Hint: CuIF (P4/nmm, No. 129) has an ML-estimated elastic constant c11 of 50.1 gigapascals.
Assume the ML-estimated elastic constant C11 of MnSb2Pb3O9 is 186 gigapascals.
The ML-estimated elastic constant C11 of Si0.2W0.8 is of order 642 GPa.